Rough figures, taken from calculations and perturbed at random.

The electron barrier obtained with approximate r2SCAN+rVV10 with HSE06 band edges for P63/mmc Tl(0001) on R-3 ScCl3(0001) (remark: this method failed a lab check: a barrier's change between two metals on one substrate) is about 0.76 eV.
For hexagonal MnSb(10-10) grown on tetragonal AlInP2(100) [zincblende (110)] (remark: this method failed a lab check: work of separation), we find the approximate r2SCAN+rVV10 work of separation to be 1.56 J/m².
In the case of a nearest-neighbor Zr_Y–O_i pair in bixbyite Y2O3, the transition level below conduction band (+1/-1) from approximate HSE06 is about 3.0 eV.
Approximate HSE06 migration barrier (in all three dimensions) for diffusion of interstitial oxygen in CdTe (F-43m, #216, zinc-blende, q = -2) (remark: The lowest form's or the saddle's largest moves, in the smaller cell and then in HSE06, add up to over 0.8 Å, so HSE06's value is less sure): 1.2 eV.
Based on approximate r2SCAN, the segregation energy (from the interior of Si) for the Si0.5Ge0.5/Si(001) heterostructure with an interfacial Ge or Si atom replaced by Te (0.84×10¹⁴ per cm²) (remark: the alloy is an ordered stand-in) is estimated at 0.0 eV.
For vacancy-mediated niobium diffusion on the rhodium sublattice in Rh (Fm-3m, #225, fcc), the approximate r2SCAN solute-vacancy binding energy (positive if they attract) is 0.02 eV.
For an a-Y0.6Ti0.4O1.7/ML MoS2 gate stack (remark: a learned potential made the glass; this method failed its lab check), the electron barrier expected from approximate r2SCAN with hybrid band edges is about 2.74 eV.
When the Cd0.9375Zn0.0625S/Hg0.125Zn0.625Mg0.25Se interface grown on CdS(001) is treated with approximate HSE06 + spin-orbit coupling, the electron barrier from the first layer into the second is 0.52 eV.
The unrelaxed work of separation obtained with approximate r2SCAN for Au3Pt on a-Al2O3 (remark: a learned potential made the glass) is about 0.7 J/m².
In the case of vacancy-mediated fluorine diffusion on the oxygen sublattice in BeO (P6_3mc, #186, wurtzite, q = +1) (remark: At the highest saddle the closed shell isn't the lowest electronic state), the top of the highest hop in which the guest moves from approximate r2SCAN is 4.31 eV.
Q: What is the approximate HSE06 binding energy (positive if they attract) (Fermi level at mid-gap) for a nearest-neighbor S_C–O_i pair in 4H-SiC? A: about 0.21 eV.
In this work, the unrelaxed work of separation for CoRu on a-Al2O3 (remark: a learned potential made the glass) at the approximate r2SCAN level is about 1.83 J/m².
